Approximate values from a learned model for materials that may not exist (not first-principles results):

Formula; Symmetry; Method; Ionization potential [eV]
(10-14)-oriented K7SrBi2B15O30 surface; R32; ML-r2SCAN meta-GGA; 5.02